bilayer ClSe; ML-r2SCAN+rVV10 (remark: this method failed a lab check); energy per unit area required to separate the layers: 0.227 J/m2
bilayer MoCdUO6; ML-r2SCAN+rVV10 (remark: this method failed a lab check); energy per unit area required to separate the layers: 0.545 J/m2
bilayer LiFeP4O12; ML-r2SCAN+rVV10 (remark: this method failed a lab check); energy per unit area required to separate the layers: 0.312 J/m2
bilayer IrOCl; ML-r2SCAN+rVV10 (remark: this method failed a lab check); energy per unit area required to separate the layers: 0.285 J/m2
bilayer Zr3Se2; ML-r2SCAN+rVV10 (remark: this method failed a lab check); energy per unit area required to separate the layers: 0.451 J/m2
bilayer ZrPTe3; ML-r2SCAN+rVV10 (remark: this method failed a lab check); energy per unit area required to separate the layers: 0.315 J/m2
bilayer SnAg2I6; ML-r2SCAN+rVV10 (remark: this method failed a lab check); energy per unit area required to separate the layers: 0.237 J/m2
bilayer Ta4Co2PdTe12; ML-r2SCAN+rVV10 (remark: this method failed a lab check); energy per unit area required to separate the layers: 0.349 J/m2